the ScFe5(150) surface (space group Cmmm, No. 65) was studied in ML-DFT-r2SCAN, where its work function φ equals 3.68 eV.